Properties predicted by machine learning for real and hypothetical materials:

With ML-r2SCAN, quasi-harmonic to first order, we obtain for Mg2CaN2 (space group P-3m1, no. 164) a r²SCAN orientation-averaged coefficient of linear thermal expansion at room temperature of 11 10⁻⁶/K.

With ML-r²SCAN, we obtain for the (20-1) surface of BaLuGe2 (space group P21/m) a workfunction of 2.3 eV.

Calculations on AlHg2AgTe4 (120) (space group Pmn21, no. 31) with ML-r2SCAN+rVV10 yield a surface energy of 0.3 J/m^2.

Calculations on NbO5P (space group P4/n, no. 85) with ML-rev-vdW-DF2 yield a predicted band gap of 3.2 eV.

With ML-r²SCAN, we obtain for Te in Ni at 750 K a ΔG_seg at grain boundaries of -0.9 eV.

Calculations on the P212121 Ag2GeO3(001)/Pnma LaFeO3(100) heterointerface with ML-r2SCAN+rVV10 with HSE06 band edges yield a barrier height for holes going from Ag2GeO3 to LaFeO3 of 0.2 eV.

Calculations on a substitutional gold impurity at the silicon site (Au_{Si}) in GaSi3N5 (space group Cm, no. 8) with ML-HSE06 (remark: further charges may be stable) yield an ε(+/0) − Ev of 0.7 eV.

With ML-r2SCAN+U and HSE06, we obtain for CrPdAgF6 (space group P-31c, no. 163) a static dielectric constant ε0 of 5.7.

With ML-r²SCAN, we obtain for AlAgY (space group Pnma, no. 62) an electrical resistivity at 300 K of 43 micro-ohm cm.

Calculations on a substitutional antimony impurity at the germanium site (Sb_{Ge}) in Cu2GeSe3 (space group Cc, no. 9) with ML-DD-RSH-CAM (remark: further charges may be stable) yield an ε(+/0) − Ev of 0.5 eV.

Calculations on Bi4V3Y4Sr (space group I4/mmm, no. 139) with ML-r²SCAN yield an electrical resistivity at 300 K of 97 micro-ohm cm.

With ML-HSE06, we obtain for RbAs4O6At (space group P6/mmm, no. 191) a predicted band gap of 3.3 eV.